# Machine-learning estimates for real and hypothetical materials (not simulated directly)

When amorphous Si0.39Nb0.36Ti0.25O2.18 is calculated with ML-r²SCAN (remark: a learned potential made the glass), the static dielectric constant is 12.1.

We ran an ML model of the study of adsorption in HSE06 (starting from r²SCAN's structures) on the (010) surface of AcPd4Co (space group Cmmm) and found that its adsorption energy of S by HSE06 is -2.19 eV.

We ran ML-r²SCAN on the (11-3) surface of C6H10CoO6 (space group C2/c) (from the bulk band edges) and found that its ionization energy is 5.53 eV.

We ran ML-r²SCAN+rVV10 on single-layer InSe on a Sb(01-12) electrode and found that its unrelaxed work of separation is 0.30 J/m².